# A fitted model's guesses for known or invented materials (not calculations)

Calculations on a Te antisite on the Zn site in monoclinic Be₂ZnTe₃ [Cc] with ML-DD-RSH-CAM (remark: further charges may be stable) yield a transition level above valence band (0/-1) of 1.73 eV. Calculations on a missing As atom in cubic Na₃AsSe₃ [P2₁3] with ML-r2SCAN+rVV10 with HSE06 band edges (remark: further charges may be stable) yield a transition level above valence band (0/-1) of 1.19 eV. With ML-DFT-HSE06, we obtain for a missing Cr atom in orthorhombic CrO₃ (chromium(VI) oxide) [Ama2] (remark: further charges may be stable) a transition level above valence band (0/-1) of 2.38 eV. Calculations on N on O's site in PdSeO3 [C2/m] with ML-r2SCAN+rVV10 with HSE06 band edges (remark: further charges may be stable) yield a transition level above valence band (0/-1) of 1.76 eV. Calculations on an Al substitutional in hexagonal Si (silicon) [P6₃/mmc] with ML-DFT-HSE06 (remark: further charges may be stable) yield a transition level above valence band (0/-1) of 0.04 eV. Calculations on a missing As atom in rhombohedral ordered InAs₀.₅P₀.₅ [R3m] with ML-r2SCAN+rVV10 with HSE06 band edges (remark: further charges may be stable) yield a transition level above valence band (0/-1) of 0.73 eV. Calculations on a Mn dopant on an Al site in tetragonal Zn₃AlAs₃ [I4̄m2] with ML-DD-RSH-CAM (remark: further charges may be stable) yield a transition level above valence band (0/-1) of 0.07 eV. With ML-DFT-HSE06, we obtain for a Li dopant on a Sr site in orthorhombic Sr₅Sn₂P₆ [Pbam] (remark: further charges may be stable) a transition level above valence band (0/-1) of 0.07 eV.